* UAu₂ (space group No. 191): ML-r²SCAN reflectivity for light of wavelength 550 nm 56.2 %
* RhNb₃Se₆ (space group No. 182): ML-r²SCAN reflectivity for light of wavelength 550 nm 38.1 %
* TbMo₁₃P₉ (space group No. 187): ML-r²SCAN reflectivity for light of wavelength 550 nm 53.0 %
* TiTeSn₂ (space group No. 129): ML-r²SCAN reflectivity for light of wavelength 550 nm 55.6 %
* Sr₂NiPdZn₆ (space group No. 225): ML-r²SCAN reflectivity for light of wavelength 550 nm 47.6 %
* SrSi (space group No. 12): ML-r²SCAN+rVV10 reflectivity for light of wavelength 550 nm 39.5 %
* Ba₂Ca₂Ti₃Al₃FeNi (space group No. 25): ML-r²SCAN reflectivity for light of wavelength 550 nm 49.6 %
* Ti2InN (space group P21/m): ML-r²SCAN reflectivity for light of wavelength 550 nm 53.5 %
* PrPd₂Ge (space group No. 62): ML-r²SCAN reflectivity for light of wavelength 550 nm 52.6 %
* SrZnIn₆ (space group No. 123): ML-r²SCAN reflectivity for light of wavelength 550 nm 67.4 %
* HfAgPO (space group No. 129): ML-r²SCAN reflectivity for light of wavelength 550 nm 39.7 %
* NbTi₅Sb₂ (space group No. 115): ML-r²SCAN reflectivity for light of wavelength 550 nm 55.3 %
* LaY2Th5CuPd (space group Pmmm): ML-r²SCAN reflectivity for light of wavelength 550 nm 67.5 %
* FeGa₅O₈ (space group No. 216): ML-r²SCAN reflectivity for light of wavelength 550 nm 6.6 %
* Sc2NiSb2Ir4Pd5 (space group P-1): ML-r²SCAN reflectivity for light of wavelength 550 nm 55.6 %
* ordered Sr₁.₅Ca₀.₅N (space group No. 12): ML-r²SCAN+rVV10 reflectivity for light of wavelength 550 nm 22.0 %